# Output of a DFT surrogate (not simulated directly)

Calculations on La2AsH3 (P-3m1) with ML-r2SCAN shifted to the HSE06 gap yield a refractive index at 589 nm of 3.79. Calculations on orthorhombic IrAgOS (Pbcm, #57) with ML-r2SCAN shifted to the HSE06 gap yield a refractive index at 589 nm of 3.69. Calculations on monoclinic rubidium lead hafnium telluride (Rb2PbHfTe4) (P2/m, #10) with ML-r2SCAN shifted to the HSE06 gap + spin-orbit coupling yield a refractive index at 589 nm of 3.49. With ML-r2SCAN shifted to the HSE06 gap, we obtain for monoclinic AgSbSeO2Cl6 (P2_1/c, #14) a refractive index at 589 nm of 1.96. Calculations on monoclinic SnZn2Mg2Sr4F18 (P2_1/c, #14) with ML-r2SCAN+rVV10 shifted to the HSE06 gap yield a refractive index at 589 nm of 1.57. With ML-r2SCAN+U shifted to the HSE06 gap, we obtain for cubic Ag3Fe3V4O16 (F-43m, #216) a refractive index at 589 nm of 2.43. With ML-r2SCAN+rVV10 shifted to the HSE06 gap, we obtain for Rb2MnBr4 (I4/mmm) a refractive index at 589 nm of 1.78. Calculations on monoclinic chromium titanium bromide (CrTiBr6) (C2/c, #15) with ML-r2SCAN+U+rVV10 shifted to the HSE06 gap yield a refractive index at 589 nm of 2.30. Calculations on monoclinic RbCuBi2Te2W (P2, #3) with ML-r2SCAN shifted to the HSE06 gap + spin-orbit coupling yield a refractive index at 589 nm of 3.57. With ML-r2SCAN+U shifted to the HSE06 gap, we obtain for monoclinic UCaSi2O7 (P2/m, #10) a refractive index at 589 nm of 1.77. With ML-r2SCAN+rVV10 shifted to the HSE06 gap, we obtain for trigonal ZnCdSr2O2Te2 (P3m1, #156) a refractive index at 589 nm of 2.50. Calculations on triclinic ScCuSi2PtSeS6 (P-1, #2) with ML-r2SCAN shifted to the HSE06 gap yield a refractive index at 589 nm of 2.94. Calculations on rhombohedral CoCrNaCs3F9 (R-3m, #166) with ML-r2SCAN+U shifted to the HSE06 gap yield a refractive index at 589 nm of 1.53. With ML-r2SCAN shifted to the HSE06 gap, we obtain for CaY2HfO6 (R3) a refractive index at 589 nm of 1.94. Calculations on orthorhombic niobium vanadium oxide (NbV3O8) (Amm2, #38) with ML-r2SCAN+U shifted to the HSE06 gap yield a refractive index at 589 nm of 2.85. With ML-r2SCAN shifted to the HSE06 gap + spin-orbit coupling, we obtain for tetragonal Lu4Y2IClO8 (P4/mmm, #123) a refractive index at 589 nm of 2.06. With ML-r2SCAN+rVV10 shifted to the HSE06 gap, we obtain for monoclinic C11H12F2N4O3 (P2_1, #4) a refractive index at 589 nm of 1.75. With ML-r2SCAN shifted to the HSE06 gap, we obtain for tetragonal lithium thallium aluminum sulfide (Li2TlAlS4) (I-4, #82) a refractive index at 589 nm of 2.38. With ML-r2SCAN shifted to the HSE06 gap, we obtain for orthorhombic BaGe2O4 (Pnma, #62) a refractive index at 589 nm of 1.89. Calculations on BaY6O4(VO4)4 (P-1) with ML-r2SCAN shifted to the HSE06 gap + spin-orbit coupling yield a refractive index at 589 nm of 2.05. With ML-r2SCAN shifted to the HSE06 gap, we obtain for rhombohedral Cd4ZnK2Te5S (R3m, #160) a refractive index at 589 nm of 2.76. With ML-r2SCAN shifted to the HSE06 gap, we obtain for monoclinic strontium aluminum niobium oxide (SrAlNbO5) (C2/c, #15) a refractive index at 589 nm of 2.00. Calculations on monoclinic hafnium vanadium chromium oxide (HfV2Cr2O13) (P2_1/c, #14) with ML-r2SCAN shifted to the HSE06 gap yield a refractive index at 589 nm of 2.24. With ML-r2SCAN+U shifted to the HSE06 gap, we obtain for cubic V2SiO4 (Fd-3m, #227) a refractive index at 589 nm of 2.13. With ML-r2SCAN shifted to the HSE06 gap + spin-orbit coupling, we obtain for monoclinic Na2Sr4O10 (C2/m, #12) a refractive index at 589 nm of 1.72. With ML-r2SCAN shifted to the HSE06 gap, we obtain for YCdScS4 (Imma) a refractive index at 589 nm of 2.60. Calculations on FrTlF2 (C2/m) with ML-r2SCAN shifted to the HSE06 gap yield a refractive index at 589 nm of 1.78. Calculations on tetragonal KBiOS (P4/nmm, #129) with ML-r2SCAN shifted to the HSE06 gap + spin-orbit coupling yield a refractive index at 589 nm of 3.13. Calculations on cubic Cs2GeZn2S4 (P-43n, #218) with ML-r2SCAN+rVV10 shifted to the HSE06 gap yield a refractive index at 589 nm of 2.33. With ML-r2SCAN+rVV10 shifted to the HSE06 gap, we obtain for C21H17BrFN3O2 (P1) a refractive index at 589 nm of 1.83. With ML-r2SCAN+U+rVV10 shifted to the HSE06 gap, we obtain for CsMn2PdBr8 (R-3) a refractive index at 589 nm of 2.08. Calculations on Ge16H19NO3 (P-1) with ML-r2SCAN+rVV10 shifted to the HSE06 gap yield a refractive index at 589 nm of 2.57.